Estimated by a model fitted to DFT

Task: estimate the ML-r2SCAN+rVV10 result for the cubic Cs2GeF6(110)/cubic InAs(110) interface.
Answer: W_sep 0.31 J/m^2

Task: estimate the ML-r2SCAN+rVV10 result for Fd-3m LaRh2(111) on P6/mmm ThNi2(0001).
Answer: W_sep 3.2 J/m^2

Q: What does ML-r2SCAN+rVV10 give for P63/mmc Er(10-10) on Pm-3m HoMg(110)?
A: The W_sep is 2.04 J/m^2.

Q: What does ML-r2SCAN+rVV10 give for R-3m PtCoO2(01-12) on P4/nmm TaMoN(001)?
A: The W_sep is 1.95 J/m^2.

Q: What does ML-r2SCAN+rVV10 give for the rhombohedral Ba2NF(10-14)/cubic PrN(100) interface?
A: The W_sep is 0.85 J/m^2.

Q: What does ML-r2SCAN+rVV10 give for the rutile IrO2(100)/hexagonal Ru2B3(10-10) interface?
A: The W_sep is 3.6 J/m^2.

Task: estimate the ML-r2SCAN+rVV10 result for the rhombohedral NaYS2(10-11)/A-type Nd2O3(01-11) interface.
Answer: W_sep 1.08 J/m^2

Task: estimate the ML-r2SCAN+rVV10 result for the D0a TaNi3(100)/tetragonal Ni3P(110) interface.
Answer: W_sep 3.84 J/m^2